Predictions of a model fitted to DFT for materials that may not exist (not simulated directly).

Ac₄EuN₇O (space group P1) by ML-DFT-r2SCAN -> Poisson's ratio ν 0.30
RhCuSn (space group P4/nmm) by ML-DFT-r2SCAN -> Poisson's ratio ν 0.38
ScHfZrIn (space group P4mm) by ML-DFT-r2SCAN -> Poisson's ratio ν 0.27
GdRh2B2C (space group I4/mmm) by ML-DFT-r2SCAN -> Poisson's ratio ν 0.37
NdHf₃S₆ (space group Cmcm) by ML-r2SCAN+rVV10 -> Poisson's ratio ν 0.27
La₉H₉S₆N₄O₂ (space group P1) by ML-r2SCAN+rVV10 -> Poisson's ratio ν 0.29
TiTa₄V₅ (space group P4/mmm) by ML-DFT-r2SCAN -> Poisson's ratio ν 0.34
AgIrGa4 (space group P2/m) by ML-r2SCAN+rVV10 -> Poisson's ratio ν 0.34
BaLa7ZnPt6 (space group R-3m) by ML-DFT-r2SCAN -> Poisson's ratio ν 0.35
HfMg₆Zn (space group P4/mmm) by ML-DFT-r2SCAN -> Poisson's ratio ν 0.26
Sr₅Ca₂Bi₃N₂ (space group Cmmm) by ML-DFT-r2SCAN -> Poisson's ratio ν 0.23
AgH₂C₅O₄ (space group P1̄) by ML-DFT-r2SCAN -> Poisson's ratio ν 0.33